Formula	Space group	Functional	Bulk modulus [GPa]
CSb3	R3m	ML-r²SCAN	33.2
ScRuSn	P4/nmm	ML-r²SCAN	104
BaSr2Au8Sn3	C2/m	ML-r²SCAN	66
Y2ScZn	Imm2	ML-r²SCAN	53